Al2Br11Ca2Cs [I4/mmm] | ML-r2SCAN | electron effective mass 0.42 m_e
C14H18Cl2As2O2 [P2_1/c] | ML-r²SCAN+rVV10 | electron effective mass 4.4 m_e
C8H14N4O [P-1] | ML-r²SCAN+rVV10 | electron effective mass 5.6 m_e
Ce2O12W3 [C2/c] | ML-r²SCAN+U | electron effective mass 3.7 m_e
Ruddlesden–Popper Al2Nd2O7Sr | ML-r²SCAN+rVV10 | electron effective mass 0.61 m_e
Br5Cs2Cu2F17Pb2W2 [P-1] | ML-r²SCAN+rVV10 | electron effective mass 27.0 m_e
CaSn5Te6 [C2/m] | ML-r²SCAN+rVV10 | electron effective mass 0.173 m_e
AlRbS2 [R-3m] | ML-r²SCAN+rVV10 | electron effective mass 0.46 m_e
Na3SeF [R3] | ML-r2SCAN | electron effective mass 0.32 m_e
BaCdNdPSe2 [P-1] | ML-r2SCAN | electron effective mass 0.57 m_e
AsOScSr [Pmc2_1] | ML-r2SCAN | electron effective mass 0.85 m_e
Pb2CdI6 [P-31m] | ML-r²SCAN+rVV10 | electron effective mass 0.52 m_e
Rb2PtS2 [Cmc21] | ML-r²SCAN+rVV10 | electron effective mass 0.97 m_e
GdNdO2Se2Tl2 [P4/nmm] | ML-r²SCAN+rVV10 | electron effective mass 0.34 m_e
As3H9Mg7NiRb2 [P-3m1] | ML-r2SCAN | electron effective mass 0.84 m_e
Cl4EuFr2 [I4/mmm] | ML-r²SCAN+rVV10 | electron effective mass 0.41 m_e
Co12Cu14FeO28Sc [P1] | ML-r²SCAN+U | electron effective mass 7.0 m_e
LiVO(AsO4) [P41] | ML-r²SCAN+U | electron effective mass 4.9 m_e
bismuth phosphate [I-4] | ML-r2SCAN | electron effective mass 1.02 m_e
dolomite-type B2BaO6Sn | ML-r²SCAN, without spin-orbit coupling, over all directions | electron effective mass 0.69 m_e
CsPbInF6 [P312] | ML-r²SCAN+rVV10 | electron effective mass 0.97 m_e
BaO4SrZr [I4mm] | ML-r2SCAN | electron effective mass 0.60 m_e
EuGeLi2S3Se [Cm] | ML-r2SCAN | electron effective mass 0.56 m_e
Au2InSe3SiZn [Cc] | ML-r2SCAN | electron effective mass 0.45 m_e